# A fitted model's guesses for known or invented materials (not calculations)

1. In0.625Ga0.375As0.8125P0.1875/GaAs0.25P0.75 on InP(001): ML-HSE06 with spin–orbit coupling (remark: this method failed a lab check) conduction band offset of the second layer with respect to the first layer 0.38 eV
2. InGaAs (In fraction 0.4375)/InSb heterojunction, pseudomorphic on InP(110): ML-HSE06 with spin–orbit coupling (remark: this method failed a lab check) conduction band offset of the second layer with respect to the first layer 0.33 eV
3. ZnSTe (Te fraction 0.3125)/Al0.75Ga0.25As0.875P0.125 heterojunction, pseudomorphic on GaAs(110): ML-HSE06 with spin–orbit coupling (remark: this method failed a lab check) conduction band offset of the second layer with respect to the first layer 0.26 eV
4. InGaAs (In fraction 0.9375)/In0.25Al0.75As0.75Sb0.25 heterojunction, pseudomorphic on GaSb(001): ML-HSE06 with spin–orbit coupling (remark: this method failed a lab check) conduction band offset of the second layer with respect to the first layer 1.00 eV
5. GaP/In0.75Ga0.25As0.0625Sb0.9375 heterojunction, pseudomorphic on GaAs(001): ML-HSE06 with spin–orbit coupling (remark: this method failed a lab check) conduction band offset of the second layer with respect to the first layer -0.31 eV
6. InAlP (In fraction 0.8125)/InGaP (In fraction 0.1875) heterojunction, pseudomorphic on GaAs(001): ML-HSE06 with spin–orbit coupling (remark: this method failed a lab check) conduction band offset of the second layer with respect to the first layer 0.09 eV
7. In0.1875Al0.125Ga0.6875As/AlGaP (Al fraction 0.8125) heterojunction, pseudomorphic on GaAs(001): ML-HSE06 with spin–orbit coupling (remark: this method failed a lab check) conduction band offset of the second layer with respect to the first layer -0.17 eV
8. InAs/GaP heterojunction, pseudomorphic on InP(001): ML-HSE06 with spin–orbit coupling (remark: this method failed a lab check) conduction band offset of the second layer with respect to the first layer 0.50 eV
9. InAlAs (In fraction 0.375)/AlAsP (P fraction 0.0625) heterojunction, pseudomorphic on Ge(110): ML-HSE06 with spin–orbit coupling (remark: this method failed a lab check) conduction band offset of the second layer with respect to the first layer -0.02 eV
10. ZnO/AlGaN (Al fraction 0.6875) heterojunction, pseudomorphic on GaN(10−10): ML-HSE06 with spin–orbit coupling (remark: this method failed a lab check) conduction band offset of the second layer with respect to the first layer 1.09 eV
11. In0.5625Al0.1875Ga0.25As/InAsP (P fraction 0.3125) heterojunction, pseudomorphic on GaAs(110): ML-HSE06 with spin–orbit coupling (remark: this method failed a lab check) conduction band offset of the second layer with respect to the first layer -0.24 eV
12. Si0.59375Ge0.28125Sn0.125/ZnSe on Si0.5Ge0.5(001): ML-HSE06 with spin–orbit coupling (remark: this method failed a lab check) conduction band offset of the second layer with respect to the first layer 0.15 eV
13. In0.375Al0.1875Ga0.4375As/InGaN (In fraction 0.4375) heterojunction, pseudomorphic on GaAs(001): ML-HSE06 with spin–orbit coupling (remark: this method failed a lab check) conduction band offset of the second layer with respect to the first layer -0.54 eV
14. In0.25Ga0.75As0.375P0.625/In0.125Al0.3125Ga0.5625As heterojunction, pseudomorphic on Al0.75Ga0.25As(110): ML-HSE06 with spin–orbit coupling (remark: this method failed a lab check) conduction band offset of the second layer with respect to the first layer 0.11 eV
15. InAlAs (In fraction 0.875)/InAsP (P fraction 0.6875) heterojunction, pseudomorphic on InAs0.5625P0.4375(110): ML-HSE06 with spin–orbit coupling (remark: this method failed a lab check) conduction band offset of the second layer with respect to the first layer 0.08 eV
16. GaSb/AlAsSb (Sb fraction 0.8125) heterojunction, pseudomorphic on In0.25Ga0.75As(001): ML-HSE06 with spin–orbit coupling (remark: this method failed a lab check) conduction band offset of the second layer with respect to the first layer -0.18 eV
17. Al0.9375Ga0.0625As0.75Sb0.25/AlAs heterojunction, pseudomorphic on GaAs(001): ML-HSE06 with spin–orbit coupling (remark: this method failed a lab check) conduction band offset of the second layer with respect to the first layer 0.01 eV
18. ZnCdSe (Zn fraction 0.3125)/AlGaSb (Al fraction 0.9375) heterojunction, pseudomorphic on GaSb(001): ML-HSE06 with spin–orbit coupling (remark: this method failed a lab check) conduction band offset of the second layer with respect to the first layer 1.14 eV
19. AlAs0.0625P0.9375/In0.1875Al0.3125Ga0.5As on GaP(001): ML-HSE06 with spin–orbit coupling (remark: this method failed a lab check) conduction band offset of the second layer with respect to the first layer 0.40 eV
20. AlAsSb (Sb fraction 0.9375)/In0.25Al0.75As0.4375Sb0.5625 heterojunction, pseudomorphic on InAs(001): ML-HSE06 with spin–orbit coupling (remark: this method failed a lab check) conduction band offset of the second layer with respect to the first layer -0.14 eV
21. Hg0.125Cd0.3125Mg0.5625S0.75Te0.25/AlP heterojunction, pseudomorphic on In0.5Ga0.5As(001): ML-HSE06 with spin–orbit coupling (remark: this method failed a lab check) conduction band offset of the second layer with respect to the first layer -0.01 eV
22. In0.25Al0.3125Ga0.4375N/Mg0.125Cd0.125Zn0.75O heterojunction, pseudomorphic on Cd0.1875Zn0.8125O(10−10): ML-HSE06 with spin–orbit coupling (remark: this method failed a lab check) conduction band offset of the second layer with respect to the first layer -0.19 eV
23. InGaAs (In fraction 0.5)/In0.125Ga0.875As0.5Sb0.5 heterojunction, pseudomorphic on In0.5625Al0.4375As(001): ML-HSE06 with spin–orbit coupling (remark: this method failed a lab check) conduction band offset of the second layer with respect to the first layer 0.38 eV
24. InAlSb (In fraction 0.5625)/InGaSb (In fraction 0.1875) heterojunction, pseudomorphic on In0.75Al0.25As(110): ML-HSE06 with spin–orbit coupling (remark: this method failed a lab check) conduction band offset of the second layer with respect to the first layer -0.06 eV